# Estimates from a network trained on simulations for materials that may not exist (not simulated directly)

Compound	Space group	Theory	α_e [Å³ per formula unit]
BiCd2O6P	No. 36	ML-r2SCAN meta-GGA	16.2
Re6TlSe8Cl3	No. 201	ML-r2SCAN and r2SCAN+rVV10	56.9
Ac2NaSbO6	No. 14	ML-r2SCAN meta-GGA	17.0
BaBe3Se4 (barium beryllium selenide)	No. 134	ML-r2SCAN and r2SCAN+rVV10	24.4
SrAu2S4	Cccm	ML-HSE06 hybrid DFT	27.3
CaZrF6 (calcium hexafluorozirconate)	No. 67	ML-HSE06 hybrid DFT	7.4
Ag2HgSnSe2S2	C2	ML-r2SCAN meta-GGA	37.0
ZnSO4·H2O	C2/c	ML-HSE06 hybrid DFT	7.5
Sr3Sc2O6 (strontium scandium oxide)	No. 139	ML-PBEsol+U	19.7
CrSnSiO6	C2/m	ML-HSE06 hybrid DFT	12.1
BiY2F9 (bismuth yttrium fluoride)	No. 150	ML-HSE06 hybrid DFT	14.0
RaCrSnP3O12	No. 148	ML-r2SCAN+U and HSE06	22.3
Rb5Zn2Cd3F15 (rubidium zinc cadmium fluoride)	No. 62	ML-r2SCAN and r2SCAN+rVV10	28.0
FrMgSb (francium magnesium antimonide)	No. 194	ML-HSE06 hybrid DFT	20.7
Sr2MgZrS5 (strontium magnesium zirconium sulfide)	No. 36	ML-r2SCAN meta-GGA	31.1
SnCr9Mn10Ge2O30	No. 166	ML-r2SCAN+U and PBEsol+U	52.2
BaMg2Zr2O7 (barium magnesium zirconium oxide)	No. 148	ML-r2SCAN meta-GGA	18.4
Zn3V2O8	No. 14	ML-r2SCAN meta-GGA	18.8
Ti10GdLaK8I24O9	No. 14	ML-r2SCAN+U and HSE06	85
Ra3In4O9 (radium indium oxide)	No. 166	ML-HSE06 hybrid DFT	32.3
FrAsS2	P21/c	ML-r2SCAN meta-GGA	17.8
BaCaZnF6 (barium calcium zinc fluoride)	No. 163	ML-r2SCAN meta-GGA	9.9
Fe4AlY2GeO11	No. 8	ML-HSE06 hybrid DFT	27.3
Ca2NiB2O6	No. 166	ML-HSE06 hybrid DFT	11.4
MgNi3O7 (magnesium nickel oxide)	No. 148	ML-HSE06 hybrid DFT	17.9
Ba5Se4Te	P-3	ML-HSE06 hybrid DFT	52.0
CoN4H10S2O8	No. 2	ML-HSE06 hybrid DFT	17.0
HfCa2F8 (hafnium calcium fluoride)	No. 12	ML-r2SCAN and r2SCAN+rVV10	10.6
FrYZnTe3 (francium yttrium zinc telluride)	No. 63	ML-HSE06 hybrid DFT	32.8
B2SeS2	No. 15	ML-HSE06 hybrid DFT	12.5
Sr3TiGa4As8O34	P1	ML-HSE06 hybrid DFT	49.1
Zn(NH3)2Br2	Pnma	ML-r2SCAN and r2SCAN+rVV10	13.1